Calculated results with some random noise added

When a defect pair of a vanadium atom occupying a silicon lattice site and a silicon vacancy in 4H-SiC (P6$_3$mc) is calculated with approximate HSE06 (remark: vanadium_Si–v_Si(+1) can rearrange into a lower defect; vanadium_Si–v_Si can rearrange into a lower defect; v_Si can rearrange into a lower defect), the binding energy (positive if they attract) (Fermi level at the valence band's top) is 0.24 eV.